Machine-learning estimates, not calculations

formula; symmetry; case; theory; result
wurtzite AlN; -; nearest-neighbor pair of a Li_i interstitial and an extra, interstitial Cl atom; ML-HSE06; Fermi-level-dependent binding energy at the conduction band's bottom 0.91 eV
ferroelectric orthorhombic HfO2; -; B_Hf substitutional defect in the first coordination shell of an extra C atom between lattice sites; surrogate HSE06; charge-neutral pair binding energy 4.78 eV
zinc-blende GaAs; F-43m; interstitial O atom adjacent to substitutional Sn on the Ga site; ML-predicted HSE06; binding energy (positive if they attract) (between neutral defects) 0 eV
zinc-blende CdTe; -; nearest-neighbor pair of substitutional Sb on the Cd sublattice and Fe in place of one Cd atom; estimated HSE06; association energy for Fe_Cd(0) + Sb_Cd(+1) → Fe_Cd–Sb_Cd(+1) 0.12 eV
wurtzite GaN; -; Ba on Ga's site next to interstitial F; surrogate HSE06; complex binding energy, Ba_Ga(0) + F_i(+1) → Ba_Ga–F_i(+1) 1.18 eV
zinc-blende indium phosphide; F-43m; defect pair of a vanadium interstitial defect and a native P interstitial; surrogate HSE06; binding energy (positive if they attract) (P_i(0) + vanadium_i(+1) → P_i–vanadium_i(+1)) 1.41 eV
diamond cubic Si; Fd-3m; bismuth replacing a silicon atom paired with a fluorine atom occupying a silicon site; estimated HSE06; association energy for Bi_Si(+1) + F_Si(-1) → Bi_Si–F_Si(0) 1.86 eV
β-Ga2O3; -; nearest-neighbor pair of interstitial Ga and a Sc atom occupying a Ga site; estimated HSE06; charge-conserving binding energy for Sc_Ga(0) + Ga_i(+1) → Sc_Ga–Ga_i(+1) 0.22 eV
3C-SiC; F-43m; Cl occupying one C site and an extra Cl atom between lattice sites side by side; surrogate HSE06; equilibrium binding energy at mid-gap 0.44 eV
hexagonal La2O3; -; one Fe atom in an interstitial position adjacent to substitutional N on the O site; ML-HSE06; binding energy (positive if they attract) (between neutral defects) 1.74 eV
zinc-blende BAs; -; In_B-Na_B complex; surrogate HSE06; energy lowering upon pairing, In_B(0) + Na_B(-2) → In_B–Na_B(-2) 0.07 eV
Hf0.5Zr0.5O2 in hafnia's polar orthorhombic form, with Hf and Zr in alternate (001) planes; -; W on the Hf sublattice immediately neighbouring one Re atom in place of a host Hf atom; ML-HSE06; E_B (neutral) 0.22 eV
β-Si3N4; P63/m; Ta_Si substitution paired with a vacancy on the N site; ML-HSE06; binding energy at E_F = the valence band's top -0.76 eV
theta-Al2O3; -; complex of interstitial Fe and a Li_i interstitial; ML-HSE06; binding energy (positive if they attract) (Fe_i(+3) + Li_i(+1) → Fe_i–Li_i(+4)) -1.25 eV
anatase TiO2; -; nearest-neighbour pair of the Cu_Ti substitutional defect and N occupying one O site; surrogate HSE06; fixed-charge binding energy (q = +4) 2.69 eV
rutile GeO2; -; Ni_i defect in the first coordination shell of an extra N atom between lattice sites; ML-predicted HSE06; neutral binding energy 1.94 eV